Crystal	Symmetry	System	Functional	Remark	Result
Sc2Sb on 4H-SiC(000-1)	-	-	ML-r2SCAN	-	interface energy 1.19 J/m²
Zr	Im-3m, No. 229	Mo in dilute solid solution	ML-r2SCAN	-	heat of solution from its element 0.86 eV
MgSi6Ag3Pt2	P3m1, No. 156	-	ML-r2SCAN	-	plasma frequency 4.40 eV
Fd-3m ZnFe2O4(100) on F-43m GaAs(111)B	-	-	ML-r²SCAN+rVV10 with HSE06 band edges	-	valence offset (film less substrate) -1.66 eV
C solute in Mo at 900 K	-	-	ML-r2SCAN	-	free energy of segregation to grain boundaries -2.19 eV
FrNdCdPo2Te	Cmcm	Mg on Cd's site, in the growth that favours it most	ML-r²SCAN with HSE06 band edges	further charges may be stable	formation energy with Fermi level in mid gap 0.07 eV
Al0.0625Ga0.9375As0.8125P0.1875/Al0.125Ga0.875As0.875P0.125 on GaAs(001)	-	-	ML-HSE06+SOC	this method failed a lab check	electron barrier from the first layer into the second 0.01 eV
CoFe2Te3(0 1 3) slab	Imm2, No. 44	-	ML-RPBE	-	adsorption energy of CO by RPBE -0.79 eV
Zr6AsSe2S4N2	R-3m, No. 166	-	ML-r²SCAN+D4	-	formation energy -1.70 eV per atom
Ga2SiTe	I-42d, No. 122	-	ML-r²SCAN+rVV10, quasi-harmonic to first order	-	mean linear thermal expansion at 300 K by r2SCAN 7.2 10⁻⁶/K
V3Ni3Ge2B3	P-3m1, No. 164	-	ML-r2SCAN	-	estimated band gap 0.00 eV
cubic CaO(100) on α-B6O(01-12)	-	-	ML-r²SCAN+rVV10	this method failed a lab check	work of separation 1.52 J/m²
YSc5SiNi2Ir2	Pmn21	-	ML-r2SCAN	-	plasma frequency 2.33 eV
Ge–In0.3125Ga0.6875As0.3125P0.6875 heterointerface, coherently strained to (110)-oriented Ge	-	-	ML-HSE06+SOC	this method failed a lab check	electron barrier from the first layer into the second 0.13 eV
AgYCO4	I-4, No. 82	-	ML-r2SCAN	-	electronic permittivity 3.47
Sr7Hf(BO3)6	R-3, No. 148	-	ML-r2SCAN	-	mean linear thermal expansion at 300 K 10.1 ppm/K